# Machine-learning estimates for known or invented materials

ML-HSE06 run on CdIn4As4Se (R3m, No. 160), antisite In on the Cd sublattice (remark: further charges may be stable) finished: transition level below conduction band (+1/0) = 0.0 eV
ML-r2SCAN+rVV10 run on Rb9Ba2Ta4Cu3Te3S35 (P-1, No. 2) finished: distance to the next conduction band = 0.0 eV
ML-r2SCAN run on Sc3GeO (Pmmm, No. 47) finished: interband ε2 (5 eV) = 7.5
ML-r2SCAN run on Tb2PdSi3 (P63/mmc) finished: reflectance (450 nm) = 46 %
ML-r2SCAN run on CaAlB3O7 (Cmme) finished: vibrational free energy (1000 K) = -67 meV/atom
ML-r2SCAN run on amorphous Co70Fe17Hf13 (at.%) (remark: a learned potential made the glass) finished: mean coordination = 13
ML-r2SCAN run on Sr7Cd3AgBi7Pd14 (R-3m, No. 166) finished: Debye temperature = 176 K
ML-r2SCAN+rVV10 run on BaNiHfS3 (Pm) finished: size of the spin polarisation at Fermi level = 3 %
ML-r2SCAN+rVV10 shifted to the HSE06 gap run on C12H18O2Mg (P-1, No. 2) finished: refractive index at long wavelengths = 1.7
ML-r2SCAN+rVV10 run on S20H22Pb2N2O8 (P-1, No. 2) finished: mean sound speed = 1.9 km/s
ML-r2SCAN run on CaPdIrO6 (P-31c, No. 163) finished: cohesive energy with spin-orbit coupling = 4.5 eV/atom
ML-r2SCAN+rVV10 run on In4Se3S (P63mc, No. 186), neutral vacant S site, S-rich chemical potentials finished: change of net moment = 0.0 μB